Surrogate-model predictions

2H-aluminum nitride, C_Al-Ga_Al pair by ML-hybrid DFT (HSE06) (remark: shallow levels aren't counted) => (2+/1+) CTL above the VBM 0.29 eV